Task: estimate the ML-r2SCAN+rVV10 with HSE06 band edges result for Fd-3m TiW(110) [bcc (110)] on R-3m Ba3P2O8(0001) (remark: this method failed a lab check).
Answer: electron barrier 2.52 eV

Q: What does ML-r2SCAN+rVV10 give for glassy Y₂O₃-ZrO₂-Al₂O₃ (31.9 mol% ZrO₂ and 12.6 mol% Al₂O₃, balance Y₂O₃) (remark: a learned potential made the glass)?
A: The density is 4.98 g/cm³.

Q: What does ML-r2SCAN+rVV10 give for the As₂Se₃(010)/Sr₃P₂O₈(01-12) interface (remark: this method failed a lab check)?
A: The work of separation is 0.37 J/m².

Task: estimate the ML-r2SCAN+rVV10 result for Ba₃SbAs (P2₁/c, No. 14).
Answer: mean linear thermal expansion at 300 K 13.7 ppm/K

Q: What does ML-HSE06 give for Tl₉K₆SbSeBr₁₆ (I4/mmm, No. 139)?
A: The predicted band gap is 2.11 eV.

Task: estimate the ML-r2SCAN+rVV10 result for the Ge₂Sb₂Te₅(0001)/CuPN₂(101) interface (remark: this method failed a lab check).
Answer: work of separation 0.87 J/m²

Q: What does ML-r2SCAN+rVV10 give for the (10-11) surface plane of lanthanum lutetium beryllium sulfide La₃LuBeS₇ (P6₃, No. 173)?
A: The surface energy is 0.89 J/m².

Q: What does ML-r2SCAN+rVV10 with HSE06 band edges give for a Ni(001)/BaO-ended BaSnO₃(001) stack?
A: The electron barrier is -0.28 eV.

Q: What does ML-r2SCAN give for the (001) surface plane of Mg-Zn-In compound Mg₂ZnIn₈ (P4/mmm, No. 123)?
A: The adsorption energy of H2O by r2SCAN is -0.50 eV.

Task: estimate the ML-HSE06 result for the (10-1) surface plane of potassium chromium tin oxide KCrSnO₄ (Pm, No. 6) (from the bulk band edges).
Answer: ionization energy 5.55 eV

Q: What does ML-HSE06+SOC give for the GaAs₀.₃₁₂₅Sb₀.₆₈₇₅/Al₀.₅Ga₀.₅As₀.₃₁₂₅Sb₀.₆₈₇₅ heterojunction, coherently strained to (001)-oriented GaSb (remark: this method failed a lab check)?
A: The hole barrier from the first layer into the second is 0.25 eV.

Task: estimate the ML-r2SCAN result for LaGe (P21/c).
Answer: phonon-limited resistivity at 300 K 116 μΩ cm

Task: estimate the ML model of a learned potential result for amorphous Sb12Te88.
Answer: density 6.03 g/cm³

Task: estimate the ML-r2SCAN result for glassy HfO₂-MgO-Nb₂O₅ (25 mol% MgO and 4.2 mol% Nb₂O₅, balance HfO₂) (remark: a learned potential made the glass).
Answer: static dielectric constant 18.4

Q: What does ML-r2SCAN+U give for a (10-11)-oriented WTeO₆ surface (P3, No. 143)?
A: The surface energy is 1.08 J/m².

Q: What does ML-HSE06+SOC give for the In₀.₅Ga₀.₅P/Al₀.₃₇₅Ga₀.₆₂₅As heterojunction, coherently strained to (001)-oriented InP (remark: this method failed a lab check)?
A: The hole barrier from the first layer into the second is -0.23 eV.

Task: estimate the ML-r2SCAN+rVV10 with HSE06 band edges result for a ScF₃(110)/Zr₃GeO₈(001) junction.
Answer: valence offset (film less substrate) -2.37 eV

Q: What does ML-r2SCAN give for the (011) surface plane of cesium rubidium oxide CsRb₃O₄ (Immm, No. 71)?
A: The ionization energy is 1.59 eV.

Q: What does ML-r2SCAN+U give for Ni3Mo2P6WO27 (P21/m)?
A: The predicted band gap is 1.80 eV.

Task: estimate the ML-r2SCAN+rVV10 with HSE06 band edges result for monolayer MoTe2 on Fe(110) (remark: this method failed a lab check).
Answer: electron barrier 0.67 eV

Task: estimate the ML-r2SCAN result for the lead aluminum oxide PbAl₂O₄ (Amm2, No. 38) (remark: without LO-TO splitting).
Answer: highest zone-center phonon 906 cm⁻¹

Q: What does an ML model of the study of a defect (r2SCAN, against HSE06's band edges) give for a hydrogen interstitial (Hᵢ) in SiC₂N₄ (Pn-3m, No. 224) (remark: further charges may be stable)?
A: The defect's formation energy in mid-gap, under the growth that favours it is 1.91 eV.

Task: estimate the ML-r2SCAN result for the sodium lanthanum telluride NaLaTe₂ (P2₁/m, No. 11).
Answer: predicted band gap 1.74 eV

Q: What does ML-r2SCAN+rVV10 with HSE06 band edges give for P-3m1 Sb2Te(0001) on P-4m2 HgCdTe2(100) [zincblende (110)] (remark: this method failed a lab check)?
A: The electron barrier is -0.11 eV.

Task: estimate the ML-r2SCAN+rVV10 result for amorphous Ta81Nb11Si8 oxide (remark: a learned potential made the glass).
Answer: formation energy -3.00 eV/atom

Task: estimate the ML-r2SCAN+rVV10 result for C12H36Br2P4Tc (I-42m).
Answer: hole mass 30.4 m_e

Task: estimate the ML-r2SCAN result for BaSrRu2Se6 (P3) (at 300 K).
Answer: isotopically pure lattice thermal conductivity 0.86 W/(m K)

Q: What does ML-r2SCAN give for Y6MnZn2N4 (Pmc21)?
A: The shear modulus is 65 GPa.

Task: estimate the ML-r2SCAN result for the Ta–Sc antisite pair in scandium tantalum carbide ScTaC₂ (R-3m, No. 166) (charge: 0).
Answer: energy to exchange two nearby atoms 0.51 eV

Task: estimate the ML-PBEsol result for the (11-1) surface of Sn7SiO16 (C2).
Answer: ionization energy 7.49 eV

Task: estimate the ML-HSE06 result for Rb2CuTe2 (P1).
Answer: predicted band gap 0.96 eV

Task: estimate the ML-HSE06+SOC result for In0.75Al0.25P/In0.4375Al0.5625As0.875Sb0.125 on InP(001) (remark: this method failed a lab check).
Answer: hole barrier from the first layer into the second -0.40 eV